Surrogate-model predictions

- Na(100) [Im-3m] deposited on YZn(110) [Pm-3m]: ML-predicted r2SCAN+rVV10 work of separation W_sep 0.81 J/m^2
- Pnma ZrGe(001) on P-6m2 WC(10-10): ML-predicted r2SCAN+rVV10 work of separation W_sep 2.84 J/m^2